Estimates for ideal, clean interfaces

| Compound | Functional | Remark | Work of separation [J/m²] |
|---|---|---|---|
| Cmcm ZrGe2(010) on P-6m2 ZrTe(11-20) | estimated r2SCAN+rVV10 | - | 2.2 |
| sodium bromide (100) [Fm-3m]/zinc chromite (100) [Fd-3m] junction | estimated r2SCAN+rVV10 | - | 0.8 |
| lead bromide (001) [Pnma]/Ba2PCl(0001) [R-3m] junction | estimated r2SCAN+rVV10 | - | 0.5 |
| scandium monosulfide (100) [Fm-3m]/lithium hydride (100) [Fm-3m] junction | estimated r2SCAN+rVV10 | this method failed a lab check: work of separation | 0.3 |
| iron(110) [Im-3m]/V3Sb(110) [Pm-3n] junction | estimated r2SCAN+rVV10 | - | 5.4 |
| Nb4O5(201) [P4_2/nmc]/hafnium ditelluride (0001) [P-3m1] junction | estimated r2SCAN+rVV10 | - | 0.7 |
| AlTi4N3(0001) [P6_3/mmc]/Ru4Si3(001) [Pnma] junction | estimated r2SCAN+rVV10 | - | 5.1 |
| P-3m1 ZrTe2(0001) on I-43d Y2C3(110) | estimated r2SCAN+rVV10 | - | 1.5 |